Estimated by a model fitted to DFT

zinc-blende CdTe, Mo on the Cd sublattice paired with Al at a site normally held by Cd at nearest-neighbour distance by ML-estimated HSE06 -> binding energy for E_F pinned at mid-gap 0.07 eV
Al2O3 (space group C2/m), Cr migration by the interstitial mechanism, θ-phase, charge +1 by ML-predicted r2SCAN -> migration barrier 0.43 eV
3C-SiC, Fe at an interstitial site immediately neighbouring one N atom in an interstitial position by estimated HSE06 -> binding energy when E_F lies at the valence band's top 0.6 eV
tungstenite (WS2) (space group P63/mmc), Cu_i interstitial beside K substituting for W by surrogate HSE06 -> fixed-charge binding energy for K_W(-3) + Cu_i(+1) → K_W–Cu_i(-2) 1.65 eV
HfZrO4 (space group Pc), F_O-C_i complex, an ordered alloy by ML-estimated HSE06 -> binding energy with pair and constituents neutral 1.98 eV
crystalline InGaZnO4, with Ga and Zn ordered in rows, Al on Ga's site next to Sr on Zn's site by ML-HSE06 -> binding energy (positive if they attract) (Al_Ga(0) + Sr_Zn(+1) → Al_Ga–Sr_Zn(+1)) 0.06 eV
hcp Co, F_Co-V_Co pair by ML-r2SCAN -> diffusion barrier 0.71 eV
monoclinic HfO2, Si substituting for Hf as a nearest neighbour of As at a site normally held by Hf by ML-predicted HSE06 -> binding energy (positive if they attract) (Fermi level at the host's own trapped hole's level) 0.57 eV
quartz-type GeO2, nearest-neighbour configuration of the Ca-on-Ge substitution and one Cu atom in an interstitial position by surrogate HSE06 (remark: shallow levels aren't counted) -> distance of the +2/+1 level below the conduction band 4.72 eV
TiO2, As_int [-1], anatase by estimated r2SCAN -> migration barrier 1.24 eV
bixbyite In2O3, Be substituting for In paired with substitutional Ge on the In sublattice by surrogate HSE06 -> defect-pair binding energy for Be_In(0) + Ge_In(+1) → Be_In–Ge_In(+1) 0.25 eV
wurtzite GaN, Li on Ga's site next to interstitial N by ML-estimated HSE06 (remark: shallow levels aren't counted) -> transition level above valence band (+1/0) 1.39 eV
rhombohedral LaAlO3, nearest-neighbor pair of interstitial C and Ca substituting for La by ML-predicted HSE06 (remark: shallow levels aren't counted) -> E(-2/-3) − E_VBM 4.37 eV
GaSb (space group F-43m), diffusing Pd interstitials [+2], zinc-blende by ML-estimated r2SCAN -> migration barrier 0.54 eV
C (space group Fd-3m), complex of a C atom at an interstitial site and interstitial K by surrogate HSE06 -> Fermi-level-dependent binding energy at the conduction band's bottom 4.84 eV
Si3N4, Ag interstitial in the +2 charge state, β-phase by surrogate r2SCAN -> rate-limiting migration barrier 0.15 eV